Formula	Functional	Remark	Conduction band lineup (Al0.375Ga0.625P measured from In0.5Al0.5P) [eV]
In0.5Al0.5P/Al0.375Ga0.625P on Mn(110)	ML-HSE06 with spin–orbit coupling	this method failed a lab check	-0.03